Estimates for ideal, clean interfaces

Within ML-predicted r2SCAN+rVV10, the Ca(111)/InTaO<sub>4</sub>(010) interface (remark: this method failed a lab check: a work of adhesion's change between two substrates) is found to have an interface separation energy of 2.64 J/m².

the β-Ta<sub>2</sub>N(10-10)/hexagonal SrAg<sub>5</sub>(11-21) interface was studied in ML-predicted r2SCAN+rVV10, where its work of separation per unit area equals 2.45 J/m².

the hexagonal ZrNi<sub>3</sub>(10-10)/cubic VH<sub>2</sub>(111) interface was studied in ML-predicted r2SCAN+rVV10, where its work of separation per unit area equals 3.35 J/m².

Within ML-predicted r2SCAN+rVV10, the α-Co<sub>2</sub>Si(101)/cubic MgAg(110) interface is found to have a work of separation per unit area of 2.8 J/m².

the cubic HfRu(100)/hexagonal Cd(10-11) interface was studied in ML-predicted r2SCAN+rVV10, where its work of separation per unit area equals 3.21 J/m².

the cubic LaMg(110)/monoclinic Pt<sub>6</sub>Si<sub>5</sub>(001) interface was studied in ML-predicted r2SCAN+rVV10, where its work of separation per unit area equals 3.36 J/m².

the cubic ZnAl<sub>2</sub>O<sub>4</sub>(110)/tetragonal AgInS<sub>2</sub>(110) interface was studied in ML-predicted r2SCAN+rVV10, where its work of separation per unit area equals 1.15 J/m².

the NaCl-type TbAs(100)/trigonal CaMg<sub>2</sub>Bi<sub>2</sub>(0001) interface was studied in ML-predicted r2SCAN+rVV10 (remark: this method failed a lab check: work of separation), where its work of separation per unit area equals 0.9 J/m².

the monoclinic Nb<sub>2</sub>Se(100)/cubic MgAu(110) interface was studied in ML-predicted r2SCAN+rVV10, where its work of separation per unit area equals 1.55 J/m².

Within ML-predicted r2SCAN+rVV10, Fm-3m La(110) on I4/mmm ZrH2(112) is found to have a work of separation per unit area of 2.11 J/m².

Within ML-predicted r2SCAN+rVV10, the monoclinic TiO(001)/orthorhombic ScAlN<sub>2</sub>(100) [wurtzite (11-20)] interface (remark: this method failed a lab check: work of separation) is found to have a work of separation per unit area of 2.5 J/m².

the trigonal Cs<sub>2</sub>PtC<sub>2</sub>(10-10)/loellingite FeAs<sub>2</sub>(010) interface was studied in ML-predicted r2SCAN+rVV10, where its work of separation per unit area equals 0.48 J/m².

Within ML-predicted r2SCAN+rVV10, the tetragonal Ti<sub>5</sub>Te<sub>4</sub>(110)/rhombohedral Bi<sub>4</sub>Se<sub>3</sub>(0001) interface is found to have a work of separation per unit area of 0.45 J/m².

Within ML-predicted r2SCAN+rVV10, the cubic SnTe(111)/trigonal Mg<sub>4</sub>Ta<sub>2</sub>O<sub>9</sub>(0001) interface is found to have a work of separation per unit area of 0.41 J/m².

Within ML-predicted r2SCAN+rVV10, the V(110)/Mo<sub>2</sub>C(110) interface (remark: this method has passed no lab check, and failed one on pairs that react) is found to have an interface separation energy of 5.04 J/m².

the cubic GaSb(110)/hexagonal InN(11-20) interface was studied in ML-predicted r2SCAN+rVV10, where its work of separation per unit area equals 1.36 J/m².

Within ML-predicted r2SCAN+rVV10, P3121 BiPO4(10-10) on Fm-3m BaSe(100) is found to have a work of separation per unit area of 0.59 J/m².

the hexagonal Mo<sub>2</sub>GaC(0001)/cubic ZnS(100) interface was studied in ML-predicted r2SCAN+rVV10 (remark: this method failed a lab check: work of separation), where its work of separation per unit area equals 2.8 J/m².

the Cu(001)/CeO<sub>2</sub>(111) interface was studied in ML-predicted r2SCAN+rVV10 (remark: this method failed a lab check: a work of adhesion's change between two substrates), where its interface separation energy equals 1.46 J/m².

the tetragonal Sn(100)/tetragonal Mo<sub>2</sub>B(211) interface was studied in ML-predicted r2SCAN+rVV10, where its work of separation per unit area equals 2.57 J/m².

the TiSi<sub>2</sub>(021) [Cmcm]/cubic LaH<sub>2</sub>(111) interface was studied in ML-predicted r2SCAN+rVV10, where its work of separation per unit area equals 2.1 J/m².

Cmce CoGe2(110) on P63/mmc Pm(0001) was studied in ML-predicted r2SCAN+rVV10, where its work of separation per unit area equals 3.37 J/m².

the cubic BaF<sub>2</sub>(111)/rhombohedral NdAlO<sub>3</sub>(01-12) interface was studied in ML-predicted r2SCAN+rVV10, where its work of separation per unit area equals 1.05 J/m².

the pyrite CoS<sub>2</sub>(100)/cubic MgSe(100) interface was studied in ML-predicted r2SCAN+rVV10 (remark: this method failed a lab check: work of separation), where its work of separation per unit area equals 0.62 J/m².